Note: every value here is a machine-learned estimate of the named method's result; none was calculated or measured. Some random noise has been added.

With exchange and correlation described by surrogate DFT-HSE06, the binding energy (positive if they attract) (between neutral defects) for a complex of an interstitial B atom and a Mg monovacancy (B_i–V_Mg) in MgO (Fm-3m) is about 7.2 eV.
Checked the surrogate DFT-r2SCAN segregation energy (final minus initial energy as the dopant leaves the semiconductor interior for the best interface site) for an interstitial Al atom at the interface between Y3Si5 and SiGe(110) (remark: an idealized interface) and got about -2.5 eV.
The surrogate DFT-r2SCAN data give the solute segregation energy (energy with the dopant at its preferred interface site less that with it in the semiconductor) for the H interstitial placed at the Zr5Pb3-on-Si(001) interface (remark: an idealized interface) as about -1.32 eV.
For a system consisting of the complex formed by Li at an interstitial site and Ag at an interstitial site (Li_i–Ag_i) in Si-I, the surrogate DFT-HSE06 E_bind (> 0 is attractive) for neutral defects is 0.6 eV.
The surrogate DFT-r2SCAN result for the segregation energy (negative when the best interface site is more stable than a site inside the semiconductor) of Se occupying one Ge site sitting between the Pd2Si (Fe2P type) film and the Ge(111) surface (remark: an idealized interface) is about -2.03 eV.
Entry for Cu on Ge's site next to interstitial Au in zinc-blende SiGe (F-43m, an ordered alloy): surrogate DFT-HSE06 binding energy of the complex (neutral defects, > 0 is attractive) = 1.1 eV.
For interstitial Mn at the interface that Si(111) forms with Zr (hcp) (remark: an idealized interface), the interface segregation energy at the surrogate DFT-r2SCAN level of theory is about -2.6 eV.
Turning to the C-In pair (CGe–InSi) in zinc-blende SiGe (long-range-ordered alloy), the surrogate DFT-HSE06 E_bind (> 0 is attractive) for neutral pair from neutral constituents amounts to 0.8 eV.
The surrogate r²SCAN+rVV10 number for the work of separation (relaxed separated slabs minus the joined interface, per unit area, with the impurity on its preferred side) of the Sb(0001)/KCl(001) (rock salt structure) interface with N impurities at 6.2e14 cm⁻² (remark: this method failed a lab check: a work of adhesion's change between two substrates) is 0.40 J m-2.
Applied to an interstitial Li atom at the Ni2B/Ge(001) interface (remark: an idealized interface), surrogate DFT-r2SCAN gives the dopant segregation energy (best interface site relative to the semiconductor interior, negative if the interface is preferred) as -1.1 eV.
[surrogate DFT-HSE06] The complex binding energy for neutral pair from neutral constituents (positive means attraction) for the nickel–tantalum complex (Ni_{Ge}–Taᵢ) in zinc-blende Si₀.₅Ge₀.₅ (atomically ordered alloy) is 2.2 eV.
Surrogate r²SCAN+rVV10 predicts the impurity-modified work of separation for an interface holding a sheet density of 1.4e15 C atoms per cm² between Rh(001) and BaWO4(001) (scheelite structure) (remark: this method failed a lab check: a work of adhesion's change between two substrates) to be about 0.6 J m-2.
For a H–C defect pair (H_Sb–C_Sb) in zinc-blende gallium antimonide (No. 216), the complex binding energy (neutral pair from neutral constituents, positive if bound) expected from surrogate DFT-HSE06 is 1.00 eV.
With surrogate DFT-HSE06, the association energy (> 0 is attractive) for neutral defects for Br on Se's site next to Hf on W's site in 2H-WSe2 (P63/mmc) is 1.7 eV.
System: a defect pair of Ba replacing Ge and the Cr interstitial in zinc-blende SiGe (chemically ordered alloy); functional: surrogate DFT-HSE06; association energy (energy released on pairing) for neutral defects: 2.50 eV.
Checked the surrogate DFT-HSE06 binding energy Eb for neutral pair from neutral constituents (positive = bound) for Sb on Si's site next to interstitial Li in diamond cubic Si (Fd-3m) and got about 0.28 eV.
For reference, the surrogate DFT-HSE06 pair binding energy (energy released on pairing) for neutral defects for P on O's site next to Re on Al's site in theta-Al2O3 (C2/m) is 2.3 eV.
